Estimates, from a fitted model

Columns: ML-estimated formation enthalpy [eV per atom]; ML-estimated average atomic volume [Å³/atom]
PoS2: -0.05 25.9
Th0.1V0.9S1.043: -1.2 15.85
NiUSr2O6: -3.0 13.47
TbAc3SBr10: -2.3 31.7
Y2.91Th0.09Fe5O12: -2.6 11.90
UCs2S4: -1.6 32.7
Pa2Se2O9: -2.4 14.83